According to ML-r2SCAN+rVV10 with HSE06 band edges, a LaAlO3(110) (Pm-3m)/CdTe(110) (F-43m) heterostructure has a conduction-band offset (LaAlO3 minus CdTe) of 1.29 eV.
According to ML-r2SCAN+rVV10 with HSE06 band edges, a HfSe3(10-1) (P21/m)/InAs(110) (F-43m) heterostructure has a conduction-band offset (HfSe3 minus InAs) of 0.81 eV.
According to ML-r2SCAN+rVV10 with HSE06 band edges, a CuCrO2(11-20) (R-3m)/CuI(10-10) (P63mc) heterostructure has a conduction-band offset (CuCrO2 minus CuI) of 0.05 eV.
According to ML-r2SCAN+rVV10 with HSE06 band edges, I-42d ZnSiAs2(110) on Fm-3m RbH(110), fit 2 has a conduction-band offset (ZnSiAs2 minus RbH) of -0.25 eV.
According to ML-r2SCAN+rVV10 with HSE06 band edges, P2/c MgWO4(11-1) on I-42d CuInS2(101) has a conduction-band offset (MgWO4 minus CuInS2) of 0.59 eV.
At the ML-r2SCAN+rVV10 with HSE06 band edges level, a ZnS(100) (F-43m)/ZnCr2O4(100) (Fd-3m) heterostructure shows a conduction-band offset (ZnS minus ZnCr2O4) of -0.40 eV.
At the ML-r2SCAN+rVV10 with HSE06 band edges level, F-43m InP(110) on F-43m ZnTe(100), fit 2 shows a conduction-band offset (InP minus ZnTe) of -1.00 eV.
According to ML-r2SCAN+rVV10 with HSE06 band edges, a CaMoO4(001) (I41/a)/NaF(100) (Fm-3m) heterostructure has a conduction-band offset (CaMoO4 minus NaF) of -2.76 eV.